{"formula": "Ir2Se3", "sg": "P61", "xc": "ML-r2SCAN+rVV10", "electron effective mass [m₀]": 0.83}
{"formula": "RbPdGaF6", "sg": "Pnma", "xc": "ML-r²SCAN", "electron effective mass [m₀]": 23.5}